* SrTi5SiHgO14 (space group P1): ML-r²SCAN static dielectric constant 32.9
* Cu3Pd2PtO6 (space group Pmna): ML-r²SCAN estimated E_gap 0.46 eV